Estimates from a network trained on simulations for known or invented materials

amorphous tantalum titanium lanthanum oxide (Ta0.59Ti0.34La0.07O2.26) by ML-DFT (r2SCAN) (remark: a learned potential made the glass) -> low-frequency dielectric constant 23
Fe(110)–Sr-terminated SrHfO3(010) interface by ML-r2SCAN+rVV10 (remark: this method failed a lab check) -> ideal work of separation 1.2 J/m2
Sn2InTe (Cmcm) by ML-hybrid DFT (HSE06) -> estimated VBM–CBM gap 0.0 eV
amorphous Ti61Ir29Mg10 oxide by ML-r2SCAN+rVV10 (remark: a learned potential made the glass) -> formation energy per atom -2.8 eV atom⁻¹
amorphous zirconium lanthanum aluminum oxide (Zr0.55La0.22Al0.23O1.775) by ML-r2SCAN+rVV10 (remark: a learned potential made the glass) -> Young's modulus of elasticity 121 GPa
triclinic Cs8Hf5O2H2F30 (No. 2) by ML-hybrid DFT (HSE06) -> estimated VBM–CBM gap 6.5 eV
trigonal BaMo(PO4)2 (No. 143) by ML-r2SCAN+U -> formation enthalpy -2.7 eV atom⁻¹
amorphous Fe-B-Hf (16 at.% B and 15 at.% Hf, balance Fe) by ML-DFT (r2SCAN) (remark: a learned potential made the glass) -> volumetric mass density 9.2 g/cm^3
RhPt2Zn3 (C2/m), (31-1) surface by ML-DFT (r2SCAN) -> E_vac − EF 4.9 eV
SrNi8Ir2Pt3 (I4/mmm) by ML-DFT (r2SCAN) -> formation enthalpy -0.1 eV atom⁻¹
amorphous SiO2/HfO2 with an oxide layer of 50% Ge and 50% V, at 3.6×10¹⁴ cations/cm² by ML-DFT (r2SCAN) (remark: a learned potential made the glass; this method failed a lab check; the HfO2 is largely crystalline) -> Vt shift -0.18 V
In(101)–YTaO4(010) interface by ML-r2SCAN+rVV10 with HSE06 band edges -> φBn 1.0 eV